Ba2UNpS6 (space group #14) was studied in ML-HSE06, where its predicted band gap Eg equals 1.5 eV.
Tl2C (space group #164) was studied in ML-HSE06+D3, where its predicted band gap Eg equals 0.0 eV.